Estimates for ideal, clean interfaces

Within ML-r²SCAN+rVV10, tetragonal NbIr(100) deposited on tetragonal ThOS(001) (remark: this method failed a lab check: work of separation) is found to have a work of separation of 2.3 J m⁻².